Values estimated by a neural network for known or invented materials (not simulated directly):

At the ML-r2SCAN level, Zr5Ru6Sn (Immm, no. 71) shows a compression modulus of 198 GPa.
According to ML-r2SCAN, In16Fe7TcSi8Te8Se24 (Cm, no. 8) has a ΔHf of -0.4 eV per atom.
At the ML-r²SCAN+rVV10 level, amorphous Ni64Hf25O11 (2.459 g/cm3) (remark: a learned potential made the glass) shows an E-modulus of 147 GPa.
According to an ML model of a dielectric-dependent hybrid + SOC, the β-Ga2O3/β-AlxIn1−xGaO3 (x = 0.5) heterojunction on β-Ga2O3(−201) (remark: this method failed a lab check) has a band offset CBM(second layer) − CBM(first layer) of 0.1 eV.
According to ML-HSE06, MnPdSO6 (P-31c, no. 163) has an electronic part of the relative permittivity (εel) of 5.9.
According to ML-r²SCAN with HSE06 band edges, N_O in YBiO3 (Pnma, no. 62) (in the growth that favours it most) (remark: further charges may be stable) has a formation energy with the Fermi level at midgap of 2.7 eV.
At the ML-r²SCAN+rVV10 level, amorphous BaO-Ta2O5 (molar ratio 84.4:15.6) (remark: a learned potential made the glass) shows an E-modulus of 45 GPa.
At the ML-HSE06 + SOC level, the AlAs1−xPx (x = 0.75)/GaAs1−xPx (x = 0.4375) heterojunction on GaAs(001) (remark: this method failed a lab check) shows a band offset CBM(second layer) − CBM(first layer) of 0.5 eV.
At the ML-r²SCAN+rVV10 level, the (021) surface of La5Al2Se2 (Cmce) shows a surface energy per unit area of 0.9 J/m2.
At the ML-r²SCAN+U level, neutral V_O in Mg3(SbO4)2 (Pc, no. 7) (O-rich) shows an energy of formation of 3.3 eV.
At the ML-r2SCAN level, amorphous Si0.5Al0.5O1.38N0.24 (remark: a learned potential made the glass) shows an estimated bandgap with tail states of 3.8 eV.
According to ML-r²SCAN+rVV10, C24H30Y2O18P6 (P-1, no. 2) has a shear elastic modulus of 10 GPa.
At the ML-r²SCAN+rVV10 level, monolayer GaTe on CoSi2(111) shows an unrelaxed work of adhesion of 0.3 J/m2.
According to ML-r²SCAN+rVV10, As3Se2 (R-3m, no. 166) has a ΔHf of 0.0 eV per atom.
According to ML-r2SCAN, SrPd4Si2 (P4_2/mnm, no. 136) has a plasma energy of 4.2 eV.
According to ML-r²SCAN+rVV10, H16WC8S4Br2N9 (P-1, no. 2) has an effective hole mass of 14 m_e.